A fitted model's guesses for real and hypothetical materials

We ran ML-DFT-r2SCAN on Hf6Zn5Ga (Immm) and found that its optical reflectivity R at 550 nm is 56 %.
We ran ML-DFT-r2SCAN on Sr3Ca4Mg2In3O3 (P4/mmm) and found that its optical reflectivity R at 550 nm is 40 %.
When Ba7CoAs4 (Pnma) is calculated with ML-DFT-r2SCAN, the optical reflectivity R at 550 nm is 33 %.
We ran ML-r²SCAN+rVV10 on La4Rh (Cmce) and found that its optical reflectivity R at 550 nm is 61 %.
When ErMg6Ti3Zn2Hg3 (P-1) is calculated with ML-DFT-r2SCAN, the optical reflectivity R at 550 nm is 55 %.
When Ba4Ca3Ga (R-3m) is calculated with ML-DFT-r2SCAN, the optical reflectivity R at 550 nm is 54 %.
When ZrRh4Al3 (R-3m) is calculated with ML-DFT-r2SCAN, the optical reflectivity R at 550 nm is 46 %.
We ran ML-DFT-r2SCAN on TiRuCoSn (F-43m) and found that its optical reflectivity R at 550 nm is 50 %.
When Sr3IrGa (Pmmn) is calculated with ML-DFT-r2SCAN, the optical reflectivity R at 550 nm is 45 %.
We ran ML-DFT-r2SCAN on Sr3Al10Ga5Si6 (P4mm) and found that its optical reflectivity R at 550 nm is 60 %.
When Mg4LiGaC2 (P-62m) is calculated with ML-DFT-r2SCAN, the optical reflectivity R at 550 nm is 47 %.
We ran ML-DFT-r2SCAN on Fe5RhGa6 (Cmmm) and found that its optical reflectivity R at 550 nm is 52 %.
We ran ML-DFT-r2SCAN on Ti8CuIr3 (P4/mmm) and found that its optical reflectivity R at 550 nm is 60 %.
We ran ML-DFT-r2SCAN on MgTa2Ni6 (C2/m) and found that its optical reflectivity R at 550 nm is 54 %.
We ran ML-DFT-r2SCAN on AgGa5Si (P4/mmm) and found that its optical reflectivity R at 550 nm is 81 %.
When ErFeCoSi2 (I-4m2) is calculated with ML-DFT-r2SCAN, the optical reflectivity R at 550 nm is 42 %.